Crystal	Space group	System	Functional	Result
monoclinic calcium ferrite	P2$_{1}$/c	-	ML-r2SCAN+U and HSE06	ε$_{s}$ 12
RuAsS	P21/c	(001) surface, from the bulk band edges	ML-DFT (r2SCAN)	IP 5.4 eV